# A fitted model's guesses (not calculations)

formula, symmetry, system, method, remark, result
amorphous Si₅₃Zr₃₇Co₁₀, -, -, ML-r²SCAN, a learned potential made the glass, formation energy -0.54 eV/atom
Lu₆TeO₁₂, R3̄, "Lu and Te on each other's sites, charge: 0", ML-r²SCAN, -, energy cost of swapping two nearby atoms 3.10 eV
amorphous In₂O₃-SnO₂-HfO₂ (molar ratio 37.9:49.7:12.4), -, -, ML-r2SCAN+rVV10, a learned potential made the glass, density (d) 7.02 g/cc
NiAl(110) on CdF₂(110), -, -, ML-r2SCAN+rVV10 with HSE06 band edges, -, electron Schottky barrier 0.13 eV
P42/mnm MgF2(100) on P63/mmc InSe(0001), -, -, ML-r2SCAN+rVV10 with HSE06 band edges, -, VBM of MgF₂ relative to InSe -5.67 eV
Cu(111) on CaO(001), -, -, ML-r2SCAN+rVV10 with HSE06 band edges, -, electron Schottky barrier 2.85 eV
a-SiO₂/a-HfO₂ (oxide layer: 75% Li + 25% Eu), -, -, ML-r²SCAN, a learned potential made the glass; this method failed a lab check; the HfO2 is largely crystalline, ΔVt -0.770 V
Mg₃Os₂O₈, C2/m, -, ML-HSE, -, clamped-ion dielectric permittivity ε(∞) 4.84